Surrogate-model predictions

[surrogate r²SCAN+rVV10] perovskite GdGaO3 (100)/cubic Tm2O3 (110) interface: work per unit area to separate the interface into two free surfaces = 1.97 J m-2